{"compound": "GaY3O6", "space_group": "R-3", "method": "ML-HSE06", "formation energy from the elements [eV/atom]": -3.26}
{"compound": "BaSr5V2O8(AsO4)2", "space_group": "P-1", "method": "ML-r2SCAN", "formation energy from the elements [eV/atom]": -2.79}